According to ML-r2SCAN meta-GGA, Tc$_8$BC [P$\bar{6}$m2] has an energy width ΔE of the hyperbolic window of 0.000 eV.
At the ML-r²SCAN+rVV10 level, CsH [Cmcm] shows an electron effective mass along the c axis of 0.46 mₑ.
According to ML-r²SCAN+rVV10 with HSE06 band edges, a vacant In site in lithium barium indium telluride LiBa$_2$InTe$_3$ [P$\bar{3}$m1] (remark: further charges may be stable) has a (0/-1) acceptor level below the conduction band of 1.40 eV.
According to ML-r²SCAN+rVV10, BaMg$_3$Sb$_2$O [I4mm] has an energy offset between the first and second valence bands of 0.003 eV.
At the ML-r²SCAN+rVV10 level, R-3m Ba3V2O8(0001) on C2/m MgV2O6(201) shows an interfacial dipole of -1.28 eV.
At the ML-r²SCAN+rVV10 level, the zirconium sulfide Zr$_3$S$_4$ [C2/m] shows a vibrational free energy F$_{vib}$ at T = 200 K of 24.8 meV atom⁻¹.
At the ML-r²SCAN shifted to the HSE06 gap level, As2P [P1] shows a lowest photon energy with direct absorption coefficient α$_{dir}$ ≥ 10 μm⁻¹ of 1.96 eV.
At the ML-r2SCAN meta-GGA level, the scandium gallium nitride ScGa$_2$N$_3$ [Cc] (at 300 kelvin) shows a 50% thermal conductivity accumulation frequency of 91 cm⁻¹.
According to ML-r2SCAN meta-GGA, hydroxyl topaz (Al$_2$SiO$_4$(OH)$_2$) [Pna2$_1$] has an ionic permittivity of 4.29.
At the ML-r2SCAN meta-GGA level, Hf2Sc5Ti5N6O5 [C2/m] shows a C$_{13}$ of 123 GPa.
At the ML-r²SCAN+rVV10 level, the indium nickel tin telluride InNiSn$_5$Te$_7$ [Pmma] shows an atomic volume of 29.8 Å³ per atom.
At the ML-r²SCAN+rVV10 level, the cesium barium selenide Cs$_2$Ba$_3$Se$_4$ [Ibam] shows a minimum lattice thermal conductivity κ$_{min}$ of 0.278 W m⁻¹ K⁻¹.